Approximate values: calculated results with some random noise added.

Next is Hf on Al's site next to Zr on Al's site in alpha-Al2O3 (R-3c), where approximate HSE06 hybrid DFT puts the Eb (positive if bound) for (Hf_Al–Zr_Al)′ from Hf_Al^× + Zr_Al′ at about 2.2 eV.
The predicted E_seg per defect for the O-decorated Ru (20-23) grain boundary (interstitial sites 1 and 3 + loose substitutional site), using approximate r2SCAN meta-GGA, is about -1.23 eV.
The value we adopt for the approximate HSE06 hybrid DFT (+/0) CTL below the CBM of an O-site vacancy in cubic Sc2O3 is about 1.47 eV.
For a system consisting of Se in place of As at the interface of Al0.5Ga0.5As on GaAs(001) (1.56×10¹⁴ per cm²), the approximate r2SCAN meta-GGA interfacial segregation energy relative to bulk GaAs is -0.1 eV.
The table lists the approximate r²SCAN+rVV10 with HSE06 band edges band offset VBM(GeSe) − VBM(MoTe2) for MoTe2 on GeSe (remark: this method failed a lab check: barrier for holes) as 0.4 eV.
The short answer is that the approximate r²SCAN+rVV10 with HSE06 band edges band offset VBM(CuAlTe2) − VBM(HfS2) for I-42d CuAlTe2(001) on P-3m1 HfS2(0001) is 1.16 eV.
System: migration of the Pd interstitial in ZrO2 (P21/c, monoclinic, 2+ charge state); functional: approximate r2SCAN meta-GGA; migration energy for two-dimensional diffusion in the (1 0 0) plane: 3.3 eV.
The E_seg per defect for the Σ = 11 (332) boundary in molybdenum with O and S co-segregated to the large-volume and small-volume substitutional sites respectively, according to approximate r2SCAN meta-GGA, is -1.74 eV.
For an interfacial Ga_Ge or Ga_Si defect in the Ge/Si(110) heterostructure (impurity sheet density 0.8×10¹⁴ cm⁻²), the ΔE_seg (bulk Ge → interface) expected from approximate r2SCAN meta-GGA is 0.00 eV.
